Estimates for ideal, clean interfaces

α-Ti3SiC2 (0001) on a hexagonal TaB2 (10-12) substrate was studied in estimated r2SCAN+rVV10, where its work of separation equals 4.29 J/m².
B27-TiB (210) on a cubic TaC (100) substrate was studied in estimated r2SCAN+rVV10, where its work of separation equals 3.79 J/m².
Within estimated r2SCAN+rVV10, the V-terminated V2AlC (0001) (211 MAX structure)/Al3Sc (111) interface (remark: this method has passed no lab check, and failed one on pairs that react) is found to have a work of separation of 3.92 J/m².
cubic Laves phase HfMo2 (100) on a tetragonal Ta2B (001) substrate was studied in estimated r2SCAN+rVV10, where its work of separation equals 4.83 J/m².